Surrogate-model predictions

- Pt3Sn(111)/LaInO3(010) interface: ML-estimated r2SCAN+rVV10 (remark: this method failed a lab check: a work of adhesion's change between two substrates) W_sep 1.95 J m⁻²
- P21/c Pd7Se2(001) on Pm-3n W(100): ML-estimated r2SCAN+rVV10 W_sep 4.38 J m⁻²
- P4mm BaTiO3(100) on Pnma YScO3(001): ML-estimated r2SCAN+rVV10 W_sep 1.61 J m⁻²
- K(110)/SrHfO3(001) interface: ML-estimated r2SCAN+rVV10 (remark: this method failed a lab check: a work of adhesion's change between two substrates) W_sep 0.57 J m⁻²
- Pm-3m SmRh(100) on Fm-3m VN(100): ML-estimated r2SCAN+rVV10 W_sep 2.85 J m⁻²
- Pnma Li3PO4(101) on I-42d MgGeAs2(100): ML-estimated r2SCAN+rVV10 W_sep 0.78 J m⁻²
- Immm CsS(011) on R-3m RbHoSe2(10-14): ML-estimated r2SCAN+rVV10 W_sep 0.3 J m⁻²
- P-3m1 CaCd2P2(0001) on R-3m GeSb2Te4(0001): ML-estimated r2SCAN+rVV10 W_sep 0.55 J m⁻²